crystal & space group & theory & estimated lowest direct bandgap [eV] \\
\hline
Ag₃La₄LiO₈ & P2₁/c & ML-HSE06 & 3.8 \\
Al₂TaSc₃SbAsO₁₄ & C2/c & ML-r²SCAN+rVV10 & 3.4 \\
NbVO₄H₂ & Pm & ML-r²SCAN+U & 1.2 \\
WMg₂O₆ & I422 & ML-r²SCAN+U & 3.2 \\
VNi₁₃O₁₆ & P4/mmm & ML-HSE06 & 2.5 \\
Mo₂MnKO₈ & R3m & ML-HSE06 & 3.1 \\
CaCdCo2F8 & P2/m & ML-r²SCAN+U & 3.6 \\
Au₆InRb₆F₂₇ & P2₁/c & ML-HSE06 & 4.2 \\
BiI3 & Pm-3m & ML-r²SCAN+U & 2.3 \\
AcCuLaBaO₅ & P4mm & ML-HSE06 & 3.2 \\
UO₃ & P4/nmm & ML-r²SCANh & 3.0 \\
C₆H₄CaCl₂O₅ & P2₁/c & ML-HSE06 & 4.4 \\
Nb₂GaK₃O₈ & P3̄m1 & ML-HSE06 & 6.0 \\
YCuS₂O₈ & C2/m & ML-r²SCAN & 2.9 \\
MoGa₃Y₄N₉ & P3₂ & ML-r²SCAN & 2.2 \\
Hf₂N₂S & P6₃/mmc & ML-r²SCANh & 3.0 \\